Learned estimates of DFT results for real and hypothetical materials (not simulated directly)

ML-r2SCAN+U gives MnO6TeZn2 [R3] a d(log moment)/d(log volume) of 0.07.

ML-r2SCAN, of the electrons alone, at long wavelengths predicts that SiAs [Fd-3m] has an optical birefringence of 0.152.